Predictions of a model fitted to DFT for real and hypothetical materials (not simulated directly):

ML-r²SCAN predicts that FrGd2F7 (Cmmm, no. 65) has a predicted direct band gap of 6.41 eV.
ML-r2SCAN+rVV10 with HSE06 band edges gives the cubic Nb3Te(100)/cubic HfPdSn(100) interface (remark: this method failed a lab check) a Schottky barrier Φp of 0.26 eV.
ML-r2SCAN+rVV10 gives V2MoSe6 (R-3) a product of electrical resistivity ρ and carrier mean free path λ of 82 ×10⁻¹⁶ Ω m².
ML-r2SCAN+rVV10 predicts that ordered CaSSe3 (R-3, no. 148) has a valence band DOS mass of 5.4 mₑ.